amorphous As21Ge22Sb6Se51 was studied in ML-HSE06 (remark: a learned potential made the glass), where its estimated bandgap without tail states equals 1.97 eV.
a-Al2O3-MgO-SiO2 (37.1 mol% MgO and 20 mol% SiO2, balance Al2O3) was studied in ML-r2SCAN (remark: a learned potential made the glass), where its estimated bandgap energy with band tails included equals 4.00 eV.
Within ML-HSE06, amorphous MgO-doped GeO2 (13 mol% MgO) (remark: a learned potential made the glass) is found to have an estimated bandgap energy with band tails included of 4.52 eV.
amorphous TiO2/Ta2O5-doped SiO2 (8.3 mol% TiO2 and 4.2 mol% Ta2O5) was studied in ML-HSE06 (remark: a learned potential made the glass), where its estimated bandgap energy with band tails included equals 5.36 eV.
Within ML-HSE06, a-Sb30Ge29Te24S11Si6 (remark: a learned potential made the glass) is found to have an estimated bandgap without tail states of 1.35 eV.
Within ML-HSE06, a-Y0.47Si0.36Ta0.17O1.19N0.44 (remark: a learned potential made the glass) is found to have an estimated bandgap energy with band tails included of 4.01 eV.
Within ML-HSE06, a-Si0.88Mg0.12O1.12N0.5 (remark: a learned potential made the glass) is found to have an estimated bandgap energy with band tails included of 4.60 eV.
Within ML-HSE06, a-Si43Te39As18 (remark: a learned potential made the glass) is found to have an estimated bandgap without tail states of 1.73 eV.
Within ML-r2SCAN, a-Al0.63La0.37O0.86N0.42 (remark: a learned potential made the glass) is found to have an estimated bandgap energy with band tails included of 2.79 eV.
amorphous Ge43As10Se47 was studied in ML-HSE06 (remark: a learned potential made the glass), where its estimated bandgap without tail states equals 1.80 eV.
Within ML-HSE06, a-Sc2O3-SiO2-La2O3 (38.1 mol% Sc2O3 and 20.6 mol% La2O3, balance SiO2) (remark: a learned potential made the glass) is found to have an estimated bandgap energy with band tails included of 5.44 eV.
Within ML-HSE06, a-S56As37Si7 (remark: a learned potential made the glass) is found to have an estimated bandgap without tail states of 2.75 eV.
Within ML-r²SCAN+D3, a-Se71S16As13 (remark: a learned potential made the glass) is found to have an estimated bandgap without tail states of 1.69 eV.
Within ML-r²SCAN+D3, a-S65Sb23Si12 (remark: a learned potential made the glass) is found to have an estimated bandgap without tail states of 2.15 eV.
amorphous Si14In5S66Se15 was studied in ML-r²SCAN+D3 (remark: a learned potential made the glass), where its estimated bandgap without tail states equals 2.07 eV.
amorphous Ge34Sb17Te49 was studied in ML-r²SCAN+D3 (remark: a learned potential made the glass), where its estimated bandgap without tail states equals 0.94 eV.